- In2AsP(001)/HfZn2 interface: ML-r2SCAN with HSE06 band edges (remark: this method failed a lab check) hole barrier 0.89 eV
- 6H-SiC(000-1)/Yb3Ge5 interface: ML-r2SCAN with HSE06 band edges (remark: this method failed a lab check) hole barrier 0.78 eV
- Ga2AsP(001)/WIr3 interface: ML-r2SCAN with HSE06 band edges (remark: this method failed a lab check) hole barrier 0.82 eV
- N-terminated diamond(111)/Ga interface: ML-r2SCAN with HSE06 band edges (remark: this method failed a lab check) hole barrier 4.30 eV